Estimates for ideal, clean interfaces

At the ML-predicted r2SCAN+rVV10 level, a Co2B(101)/ScPd3(100) stack shows a W_sep of 3.9 J m-2.
At the ML-predicted r2SCAN+rVV10 level, a HfH2(112)/BiInO3(010) stack (remark: this method failed a lab check: work of separation) shows a W_sep of 2.6 J m-2.
According to ML-predicted r2SCAN+rVV10, a MgPd(100)/ZrSiS(001) stack has a W_sep of 1.5 J m-2.
At the ML-predicted r2SCAN+rVV10 level, Cmcm VB(001) on P-3m1 TiSe2(0001) shows a W_sep of 1.4 J m-2.
At the ML-predicted r2SCAN+rVV10 level, a Co2Al9(001)/CuAu3(100) stack shows a W_sep of 3.7 J m-2.
According to ML-predicted r2SCAN+rVV10, a TiN(100)/Hf3AlN(001) stack has a W_sep of 1.9 J m-2.
According to ML-predicted r2SCAN+rVV10, an In(110)/Ni3B(010) stack has a W_sep of 3.2 J m-2.
According to ML-predicted r2SCAN+rVV10, Fm-3m NbC(100) on P4mm PbTiO3(100) (remark: this method failed a lab check: work of separation) has a W_sep of 1.4 J m-2.
According to ML-predicted r2SCAN+rVV10, Im-3m Fe(110) on Pm-3m ZrIr3(100) has a W_sep of 5 J m-2.
According to ML-predicted r2SCAN+rVV10, a NbAs(103)/ZnGa2S4(100) stack (remark: this method failed a lab check: work of separation) has a W_sep of 0.5 J m-2.
According to ML-predicted r2SCAN+rVV10, an In(001)/KAuO2(001) stack (remark: this method failed a lab check: work of separation) has a W_sep of 0.3 J m-2.
According to ML-predicted r2SCAN+rVV10, Ca(001) on top of C-terminated WC(0001) (remark: this method has passed no lab check, and failed one on pairs that react) has a W_sep of 3.6 J m-2.
According to ML-predicted r2SCAN+rVV10, a TiW(111) [bcc (111)]/V6C5(0001) stack has a W_sep of 5.1 J m-2.
At the ML-predicted r2SCAN+rVV10 level, a LaMg(100)/TiB2(10-12) stack shows a W_sep of 3 J m-2.
At the ML-predicted r2SCAN+rVV10 level, a V2B3(010)/SrPd5(10-10) stack shows a W_sep of 4.4 J m-2.
At the ML-predicted r2SCAN+rVV10 level, Ca(111) on top of corundum-structured Al2O3(01−12) (remark: this method failed a lab check: a work of adhesion's change between two substrates) shows a W_sep of 1.3 J m-2.
According to ML-predicted r2SCAN+rVV10, a Cu(111)/IrSi(011) stack has a W_sep of 3.2 J m-2.
According to ML-predicted r2SCAN+rVV10, I4/mmm SrGa4(112) on Fm-3m LiH(100) (remark: this method failed a lab check: work of separation) has a W_sep of 0.6 J m-2.
According to ML-predicted r2SCAN+rVV10, a HfSiS(001)/NbAs2(10-1) stack has a W_sep of 0.6 J m-2.
According to ML-predicted r2SCAN+rVV10, a ThTe(110)/Na2Se(110) stack (remark: this method failed a lab check: work of separation) has a W_sep of 0.7 J m-2.
At the ML-predicted r2SCAN+rVV10 level, a Hf3Al3C5(0001)/LuPO4(100) stack (remark: this method failed a lab check: work of separation) shows a W_sep of 1.7 J m-2.
At the ML-predicted r2SCAN+rVV10 level, a Fe3Al2Si4(001)/TaSi2(10-11) stack shows a W_sep of 3.6 J m-2.
At the ML-predicted r2SCAN+rVV10 level, Au(001) on MoO2(100) (tugarinovite structure) (remark: this method has passed no lab check, and failed one on pairs that react) shows a W_sep of 1.1 J m-2.
At the ML-predicted r2SCAN+rVV10 level, an Ir3Si4(100)/ScS(100) stack shows a W_sep of 1.9 J m-2.